ML-r²SCAN gives the (100) face of CoAgAs4 (space group P2/m, no. 10) a work function of 4.86 eV.
ML-r²SCAN predicts that the (101) face of Ta4GaP (space group P4/mcc, no. 124) has a work function of 4.10 eV.